Machine-learning estimates for materials that may not exist.

1. tetragonal SrGaFeO4 (space group I4mm): ML-r2SCAN+U and HSE06 electronic permittivity 4.04
2. monoclinic Ca2BiBr (space group C2/c): ML-r2SCAN and r2SCAN+rVV10 electronic permittivity 6.86
3. monoclinic Ca3ZrSi2O9 (space group P21/c): ML-HSE06 hybrid DFT electronic permittivity 3.01
4. triclinic Sb9S7 (space group P1): ML-r2SCAN meta-GGA electronic permittivity by r2SCAN 11.9
5. InGaTeSe (space group P-6m2): ML-HSE06 hybrid DFT electronic permittivity 7.86
6. ZnGaReS4 (space group C2/m): ML-r2SCAN+U and HSE06 electronic permittivity 8.1
7. BaAg2SiSe4 (space group I-42m): ML-HSE06 hybrid DFT electronic permittivity 6.25
8. BiAlO3 (space group Pnma): ML-r2SCAN+U and HSE06 electronic permittivity 5.54
9. orthorhombic MoSb2O6 (space group Aea2): ML-r2SCAN meta-GGA electronic permittivity 5.57
10. CrBi12MoO24 (space group I23): ML-r2SCAN meta-GGA electronic permittivity 5.52
11. PrCuO2 (space group Immm): ML-r2SCAN meta-GGA electronic permittivity by r2SCAN 5.25
12. tetragonal Sr2ZnTe2F2 (space group P-4m2): ML-HSE06 hybrid DFT electronic permittivity 5.03
13. tetragonal Ir2ZrCdO6 (space group I4mm): ML-r2SCAN meta-GGA electronic permittivity by r2SCAN 7.74
14. hexagonal Mo3Se4S2 (space group P63/mmc): ML-HSE06, on the structure from r2SCAN+D4 electronic permittivity in HSE06 11.8
15. Y4MnS7 (space group Cm): ML-r2SCAN meta-GGA electronic permittivity 6.97
16. Ba11Ta4CdPtO24 (space group R-3c): ML-HSE06 hybrid DFT electronic permittivity 4.02